Estimates, from a fitted model

Columns: ML-estimated band gap [eV]; ML-estimated Debye temperature Θ_D [K]
Gd4Ga6AgBiS17 is 2.31, 260
Sb0.28Bi0.72SeI is 1.35, 130
PdO1.7Te0.3 is 1.38, 310
SnLi2GeSe4 is 1.56, 220
SrFBiSe0.04S1.96 is 1.01, 230
Pb0.4Sn0.6Se0.5Te0.5 is 0.13, 180
monoclinic CrP0.75V0.25S4 (C2/m) is 1.29, 290
cubic Sr0.01Pb0.99Se (Fm-3m) is 0.25, 160